Surrogate-model predictions

3C-SiC, diffusing S interstitials [-2] / ML-estimated HSE06 / migration barrier: 1.93 eV
bixbyite In2O3 in Ia-3, nearest-neighbour configuration of Hf occupying one In site and an interstitial N atom / estimated HSE06 / binding energy, neutral complex from neutral partners: 1.33 eV
alpha-Al2O3 in R-3c, Hf_Al substitution next to Li on the Al site / ML-estimated HSE06 (remark: shallow levels aren't counted) / thermodynamic charge transition level (0/-1) from the valence band: 1.08 eV
monoclinic HfO2, N_O substitutional defect in the first coordination shell of the N_O substitutional defect / ML-estimated HSE06 (remark: shallow levels aren't counted) / ε(+1/-2) − E_V: 2.59 eV